| Formula | Space group | System | Theory | Remark | Formation energy E_f of the defect with charge +1 for a Fermi level at the top of the valence band [eV] |
|---|---|---|---|---|---|
| K2AuP | Cmcm | Ba replacing Au (BaAu), at the allowed chemical potentials that minimize its formation energy | ML-r²SCAN+rVV10 with HSE06 band edges | further charges may be stable | 1.03 |